Task: estimate the ML-r2SCAN+rVV10 result for Hf–Si–Zr–O glass (25.7 at.% Hf, 4.3 at.% Si, 3.3 at.% Zr and 66.7 at.% O) (remark: a learned potential made the glass).
Answer: mean cation coordination number 6.10

Task: estimate the ML-r2SCAN+rVV10 result for Hf–Ta–Zr–O glass (19 at.% Hf, 6.8 at.% Ta, 6.4 at.% Zr and 67.8 at.% O) (remark: a learned potential made the glass).
Answer: mean cation coordination number 6.37

Task: estimate the ML-r2SCAN+rVV10 result for Sc–Al–O–N glass (32.5 at.% Sc, 12.6 at.% Al, 29.1 at.% O and 25.8 at.% N) (remark: a learned potential made the glass).
Answer: mean cation coordination number 5.05

Task: estimate the ML-r2SCAN+rVV10 result for amorphous Ga50Zn26In24 oxide (remark: a learned potential made the glass).
Answer: mean cation coordination number 4.70

Task: estimate the ML-r2SCAN+rVV10 result for Ge–Al–O–N glass (21 at.% Ge, 17.2 at.% Al, 50.1 at.% O and 11.8 at.% N) (remark: a learned potential made the glass).
Answer: mean cation coordination number 4.41

Q: What does ML-r2SCAN+rVV10 give for In–Si–Ca–O glass (32.81 at.% In, 5.47 at.% Si, 0.78 at.% Ca and 60.94 at.% O) (remark: a learned potential made the glass)?
A: The mean cation coordination number is 5.41.

Task: estimate the ML-r2SCAN+rVV10 result for amorphous Zr72C21Ba7 oxide (remark: a learned potential made the glass).
Answer: mean cation coordination number 6.14

Task: estimate the ML-r2SCAN+rVV10 result for amorphous Zn52Ti48 oxide (remark: a learned potential made the glass).
Answer: mean cation coordination number 4.99